A fitted model's guesses for materials that may not exist

Si(110) with a NbCr2 overlayer | ML-r2SCAN with HSE06 band edges (remark: this method failed a lab check) | n-type SBH: 0.42 eV
Zr3Fe on 6H-SiC(0001) | ML-r2SCAN with HSE06 band edges (remark: this method failed a lab check) | n-type SBH: 0.75 eV
InP(100) with a Ti2Pd3 overlayer | ML-r2SCAN with HSE06 band edges (remark: this method failed a lab check) | n-type SBH: 0.35 eV
Ni on 3C-SiC(001) | ML-r2SCAN with HSE06 band edges (remark: this method failed a lab check) | n-type SBH: 0.70 eV
GaAs(110) with a Pd2B overlayer | ML-r2SCAN with HSE06 band edges (remark: this method failed a lab check) | n-type SBH: 0.67 eV
GaN(000-1) with an Er5Si3 overlayer | ML-r2SCAN with HSE06 band edges (remark: this method failed a lab check; 4f levels left out) | n-type SBH: 0.54 eV
Si(100) with a WGe2 overlayer | ML-r2SCAN with HSE06 band edges (remark: this method failed a lab check) | n-type SBH: 0.52 eV
AlGaSb2(001) with a FeNi3 overlayer | ML-r2SCAN with HSE06 band edges (remark: this method failed a lab check) | n-type SBH: 0.51 eV
Si(100) with a Fe3N overlayer | ML-r2SCAN with HSE06 band edges (remark: this method failed a lab check) | n-type SBH: 0.49 eV
H-terminated diamond(110) with a ZrOs overlayer | ML-r2SCAN with HSE06 band edges (remark: this method failed a lab check) | n-type SBH: 4.53 eV
6H-SiC(0001) with a CoSi overlayer | ML-r2SCAN with HSE06 band edges (remark: this method failed a lab check) | n-type SBH: 1.09 eV
4H-SiC(0001) with a W5Si3 overlayer | ML-r2SCAN with HSE06 band edges (remark: this method failed a lab check) | n-type SBH: 1.42 eV
SiGe(100) with an Yb3Si5 overlayer | ML-r2SCAN with HSE06 band edges (remark: this method failed a lab check) | n-type SBH: 0.36 eV
4H-SiC(0001) with a CuZn overlayer | ML-r2SCAN with HSE06 band edges (remark: this method failed a lab check) | n-type SBH: 1.51 eV
CdTe(110) with a PdIn overlayer | ML-r2SCAN with HSE06 band edges (remark: this method failed a lab check) | n-type SBH: 0.25 eV
AlGaN2(000-1) with a SnP3 overlayer | ML-r2SCAN with HSE06 band edges (remark: this method failed a lab check) | n-type SBH: 1.24 eV